Neural-network predictions for real and hypothetical materials.

We ran ML-DFT-r2SCAN on the (116) surface of Ti4FeGe7 (I-4m2) and found that its surface energy is 1.30 J/m².